Estimates for ideal, clean interfaces

formula; theory; remark; work of separation [J/m2]
orthorhombic SrSn(010)/tetragonal CrO₂(100); surrogate r²SCAN+rVV10; -; 2.07
Cmcm ZrGe2(010) on Aem2 Bi2TeO5(100); surrogate r²SCAN+rVV10; this method failed a lab check: work of separation; 1.44
Pmmn Cu3Sn(001) on P4/mmm CuAu(110); surrogate r²SCAN+rVV10; -; 2.22
P6/mmm CoSn(20-21) on Fm-3m Au(111); surrogate r²SCAN+rVV10; -; 2.22